Machine-learning estimates, not calculations

{"compound": "Tl(0001) covered by CaTi2O4(021)", "method": "ML-predicted r²SCAN+rVV10", "W_sep [J/m2]": 1.7}
{"compound": "Ca(111) on a MgWO4(010) substrate", "method": "ML-predicted r²SCAN+rVV10", "remark": "this method failed a lab check: a work of adhesion's change between two substrates", "W_sep [J/m2]": 1.2}
{"compound": "Ge(110) covered by ZrTe3(001)", "method": "ML-predicted r²SCAN+rVV10", "remark": "this method failed a lab check: work of separation", "W_sep [J/m2]": 0.6}
{"compound": "Pb(001) on ZrO2(−111) (baddeleyite structure)", "method": "ML-predicted r²SCAN+rVV10", "remark": "this method failed a lab check: a work of adhesion's change between two substrates", "W_sep [J/m2]": 0.4}
{"compound": "Lu(0001) covered by Ti3AlN(111)", "method": "ML-predicted r²SCAN+rVV10", "W_sep [J/m2]": 3.4}
{"compound": "CuGaO2(01-12) covered by YPt3(100)", "method": "ML-predicted r²SCAN+rVV10", "remark": "this method failed a lab check: work of separation", "W_sep [J/m2]": 1.6}
{"compound": "AlO2H(100) covered by Ru2B3(10-12)", "method": "ML-predicted r²SCAN+rVV10", "remark": "this method failed a lab check: work of separation", "W_sep [J/m2]": 1}
{"compound": "Fm-3m GeTe(110) on F-43m Li2AgSb(110)", "method": "ML-predicted r²SCAN+rVV10", "W_sep [J/m2]": 0.6}
{"compound": "La(001) on a NiSi2(110) substrate", "method": "ML-predicted r²SCAN+rVV10", "remark": "this method has passed no lab check, and failed one on pairs that react", "W_sep [J/m2]": 2.8}
{"compound": "Li(100) covered by CuAu(101)", "method": "ML-predicted r²SCAN+rVV10", "W_sep [J/m2]": 2.2}
{"compound": "Pt(001) on a polar orthorhombic hafnia-type HfO2(110) substrate", "method": "ML-predicted r²SCAN+rVV10", "remark": "this method failed a lab check: a work of adhesion's change between two substrates", "W_sep [J/m2]": 1.8}
{"compound": "W(110) on a CaMoO4(001) substrate", "method": "ML-predicted r²SCAN+rVV10", "remark": "this method failed a lab check: a work of adhesion's change between two substrates", "W_sep [J/m2]": 1.6}
{"compound": "ScAlN2(010) [wurtzite (10-10)] covered by HoMg(100)", "method": "ML-predicted r²SCAN+rVV10", "remark": "this method failed a lab check: work of separation", "W_sep [J/m2]": 2.4}
{"compound": "Fm-3m NiSi2(111) on P63/m Nb3S4(10-10)", "method": "ML-predicted r²SCAN+rVV10", "W_sep [J/m2]": 1.6}
{"compound": "Cs2P3(001) covered by LaPb3(100)", "method": "ML-predicted r²SCAN+rVV10", "remark": "this method failed a lab check: work of separation", "W_sep [J/m2]": 0.4}
{"compound": "IrAs3(100) covered by Ba2Nb5O9(001)", "method": "ML-predicted r²SCAN+rVV10", "remark": "this method failed a lab check: work of separation", "W_sep [J/m2]": 1.3}
{"compound": "La2Sn2O7(100) covered by VTc(100)", "method": "ML-predicted r²SCAN+rVV10", "remark": "this method failed a lab check: work of separation", "W_sep [J/m2]": 3.1}
{"compound": "InN(11-20) covered by PtSb(10-10)", "method": "ML-predicted r²SCAN+rVV10", "remark": "this method failed a lab check: work of separation", "W_sep [J/m2]": 1.2}
{"compound": "FeNi3(100) covered by TiSi2(001) [Cmcm]", "method": "ML-predicted r²SCAN+rVV10", "W_sep [J/m2]": 4.6}
{"compound": "Si(110) covered by Zr3Te(100)", "method": "ML-predicted r²SCAN+rVV10", "remark": "this method failed a lab check: work of separation", "W_sep [J/m2]": 3.1}
{"compound": "MnAs(10-10) covered by Ni2Si(101)", "method": "ML-predicted r²SCAN+rVV10", "W_sep [J/m2]": 2.4}
{"compound": "Ba3P2O8(01-15) covered by Cu2CdGeSe4(103)", "method": "ML-predicted r²SCAN+rVV10", "W_sep [J/m2]": 0.7}
{"compound": "Cu3Sn(100) covered by WTe2(001)", "method": "ML-predicted r²SCAN+rVV10", "W_sep [J/m2]": 0.6}
{"compound": "CaAl4O7(11-1) covered by CrN(100)", "method": "ML-predicted r²SCAN+rVV10", "W_sep [J/m2]": 2}